According to ML-DFT-r2SCAN, the Rh host with Pb solute at T = 550 K has a free energy of solute segregation to grain boundaries of -0.89 eV.
According to ML-DFT-r2SCAN, CO12Se4Tl2 (P1, triclinic) has a CBM effective mass of 1.53 m₀.
According to ML-r2SCAN+rVV10, CdIn4S4Se4Zn (F-43m, cubic) has a predicted band gap of 1.00 eV.
According to ML-r2SCAN, quasi-harmonic to first order, Cs2Mg3Te4 (Ibam, orthorhombic) has an average linear CTE at 300 K (r2SCAN) of 21.6 ppm/°C.